Machine-learning estimates, not calculations

Calculations on a Mn_Ga substitution paired with a Na atom occupying a Ga site in wurtzite GaN with ML-estimated HSE06 (remark: shallow levels aren't counted) yield a -1/-2 level relative to the VBM of 1.8 eV.
With estimated HSE06, we obtain for the Ge_Zn-Hf_Zn complex in zincite (ZnO) (remark: shallow levels aren't counted) a +2/+1 charge-state transition energy above the VBM of 2.35 eV.
With surrogate HSE06, we obtain for the Br_O-V_O pair in HfO2 (Pca21) (remark: shallow levels aren't counted) a transition level above valence band (+2/+1) of 3.85 eV.
Calculations on Se on O's site next to Si on Al's site in α-Al2O3 with surrogate HSE06 (remark: shallow levels aren't counted) yield a transition level above valence band (+2/+1) of 1.31 eV.
Calculations on the 1NN complex of interstitial H with substitutional W on the Ga site in crystalline InGaZnO4, with Ga and Zn ordered in rows with ML-predicted HSE06 (remark: shallow levels aren't counted) yield a E(+4/+3) − E_VBM of 1.71 eV.
Calculations on Be at a site normally held by Si paired with Cr occupying one Si site at nearest-neighbour distance in 4H-SiC (P63mc) with surrogate HSE06 (remark: shallow levels aren't counted) yield a thermodynamic charge transition level (0/-1) from the valence band of 0.91 eV.
With ML-HSE06, we obtain for Zr on La's site next to interstitial H in hexagonal La2O3 (P-3m1) (remark: shallow levels aren't counted) a transition level above valence band (0/-1) of 4.97 eV.
With ML-HSE06, we obtain for Lu substituting for Be next to W occupying one Be site in wurtzite BeO (P63mc) (remark: shallow levels aren't counted) a transition level above valence band (+4/+3) of 1.28 eV.
Calculations on a single C atom replacing Si next to substitutional Cu on the Si site in α-quartz SiO2 with ML-estimated HSE06 (remark: shallow levels aren't counted) yield a (-1/-2) level measured from the valence band maximum of 3.56 eV.
Calculations on a nearest-neighbor pair of Cd in place of one Si atom and C at a Zr site in zircon, ZrSiO4 with ML-HSE06 (remark: shallow levels aren't counted) yield a position of the 0/-1 level above the VBM of 1.59 eV.
With surrogate HSE06, we obtain for the nearest-neighbour configuration of the Sn-on-Al substitution and a single S atom replacing N in wurtzite AlN (remark: shallow levels aren't counted) a thermodynamic +2/0 level above the valence band of 3.56 eV.